Machine-learning estimates, not calculations

zinc-blende GaP, nearest-neighbour configuration of a single P vacancy and the Na_i defect
functional: estimated HSE06
binding energy of the neutral pair: 2.12 eV